Estimates from a network trained on simulations

Calculations on rock-salt calcium polonide with ML-r²SCAN yield a mean lattice thermal conductivity with one isotope of each element at 300 K by the Boltzmann equation in r2SCAN of 7.9 W/(m K).